Estimates for ideal, clean interfaces

crystal & method & remark & result \\
\hline
MAX-phase V2GaC(10-10) grown on tetragonal AgInS2(101) & surrogate r2SCAN+rVV10 & this method failed a lab check: work of separation & work of separation per unit area 1.2 J m⁻² \\
rhombohedral Pd20Te7(11-20) grown on rhombohedral Bi2Te3(0001) & surrogate r2SCAN+rVV10 & this method failed a lab check: work of separation & work of separation per unit area 0.8 J m⁻² \\
tetragonal Pb2ZrTiO6(110) [perovskite (100)] grown on PuBr3-type DyCl3(001) & surrogate r2SCAN+rVV10 & - & work of separation per unit area 0.3 J m⁻² \\
P4/nmm PrSF(001) on Fm-3m Na2Se(110) & surrogate r2SCAN+rVV10 & - & work of separation per unit area 0.5 J m⁻² \\
orthorhombic Y3Ge4(001) grown on tetragonal Ba4Sb2O(001) & surrogate r2SCAN+rVV10 & this method failed a lab check: work of separation & work of separation per unit area 1.1 J m⁻² \\
fcc Pt(111) grown on rock-salt ThSe(100) & surrogate r2SCAN+rVV10 & - & work of separation per unit area 3.8 J m⁻² \\
monoclinic Pd5B2(100) grown on cubic LaRh2(110) & surrogate r2SCAN+rVV10 & - & work of separation per unit area 3.4 J m⁻² \\
Ti(0001)–TiO2-terminated cubic perovskite-structured SrTiO3(001) interface & surrogate r2SCAN+rVV10 & this method failed a lab check: a work of adhesion's change between two substrates & interface separation energy 3.3 J m⁻² \\